Machine-learning estimates, not calculations

β-Ga₂O₃ (C2/m), Ge_Ga-Kᵢ associate | ML-predicted HSE | binding energy (positive if they attract) (Ge_Ga(+1) + K_i(+1) → Ge_Ga–K_i(+2)) -0.36 eV
monoclinic ZrO₂ (P2₁/c), Ba_Zr-S_O associate | ML-predicted HSE (remark: shallow levels aren't counted) | transition level above valence band (+4/+2) 1.66 eV
monoclinic HfO₂ (P2₁/c), N_O-Re_Hf associate | ML-HSE | binding energy (positive if they attract) (N_O(+3) + Re_Hf(+3) → N_O–Re_Hf(+6)) -1.55 eV
beta-SiC, C_Si-Mn_Si associate | ML-estimated HSE | binding energy (positive if they attract) (Fermi level at mid-gap) 0.38 eV
zinc blende InP, Sn_In-W_In associate | ML-HSE (remark: shallow levels aren't counted) | transition level above valence band (+4/+3) 0.04 eV
alpha-Al2O3 (R-3c), As on Al's site next to As on O's site | ML-HSE | binding energy (positive if they attract) (As_Al(+2) + As_O(+3) → As_Al–As_O(+5)) -0.96 eV
zinc-blende GaAs (F-43m), Si on Ga's site next to Y on Ga's site | surrogate HSE | binding energy (positive if they attract) (Fermi level at mid-gap) 0.08 eV
Ge (Fd-3m), Cu migration by the vacancy mechanism, diamond-cubic, on Ge's site, paired with a vacancy of Ge, charge +1 | ML-r²SCAN | migration barrier 0.9 eV
low quartz (SiO₂), Mg_Si-Naᵢ associate | surrogate HSE (remark: shallow levels aren't counted) | transition level above valence band (0/-1) 2.1 eV
C (Fd-3m), B on C's site next to interstitial O | ML-estimated HSE (remark: shallow levels aren't counted) | transition level above valence band (0/-1) 1.14 eV
wurtzite ZnO (P63mc), C on Zn's site next to Li on Zn's site | ML-predicted HSE | binding energy (positive if they attract) (Fermi level at the valence band's top) 1.2 eV
tungsten selenide (WSe₂) (P6₃/mmc), Siᵢ diffusion, bulk 2H, q=+2 | ML-estimated HSE | migration barrier 1.33 eV
wurtzite GaN (P63mc), La on Ga's site next to interstitial N | ML-HSE | binding energy (positive if they attract) (La_Ga(0) + N_i(+2) → La_Ga–N_i(+2)) 0.22 eV
GeO₂ (P3₁21), Crᵢ diffusion, α-quartz, q=+1 | estimated HSE | migration barrier 0.34 eV
rhombohedral LaAlO₃ (R3̄c), C_La-Si_Al associate | ML-HSE | binding energy (positive if they attract) (C_La(+2) + Si_Al(+1) → C_La–Si_Al(+3)) 0.15 eV
InGaZnO4 (P2/m), S on O's site next to Sr on Ga's site, an ordered alloy | ML-estimated HSE (remark: shallow levels aren't counted) | transition level above valence band (+3/+1) 1.15 eV
zinc blende ZnTe, F_Te-Nb_Zn associate | ML-HSE | binding energy (positive if they attract) (F_Te(+1) + Nb_Zn(+1) → F_Te–Nb_Zn(+2)) 0.07 eV
hafnon (HfSiO₄), Mg_Hf-Y_Si associate | surrogate HSE (remark: shallow levels aren't counted) | transition level above valence band (-1/-2) 1.54 eV
nickel silicide (NiSi₂) (Fm3̄m), vacancy-assisted diffusion of substitutional W on Si sites, fluorite-type | ML-predicted r²SCAN | migration barrier 2.05 eV
MgO (Fm-3m), Ti on Mg's site next to interstitial Li | ML-predicted HSE (remark: shallow levels aren't counted) | transition level above valence band (+2/+1) 4.33 eV
zinc-blende ZnS (F-43m), Be on Zn's site next to interstitial F | ML-HSE | binding energy (positive if they attract) (Be_Zn(0) + F_i(-1) → Be_Zn–F_i(-1)) 0.14 eV
diamond cubic Si, Bi_Si-Liᵢ associate | ML-predicted HSE | binding energy (positive if they attract) (Bi_Si(0) + Li_i(+1) → Bi_Si–Li_i(+1)) -0.03 eV
h-BN (P63/mmc), Fe on B's site next to Si on B's site | surrogate HSE | binding energy (positive if they attract) (between neutral defects) 1.67 eV
SnO (P4/nmm), S migration by the interstitial mechanism, tetragonal, charge -2 | estimated HSE | migration barrier 0.43 eV